orthorhombic BaCu₂Zn [Pmmn, #59], (0 1 2) facet by ML-DFT (r2SCAN) -> electron work function 2.9 eV
Cd2GeSiP4 [I-4], Sb on Ge's site by ML-r2SCAN with HSE06 band edges (remark: further charges may be stable) -> (0/+) defect level above the top of the valence band 1.6 eV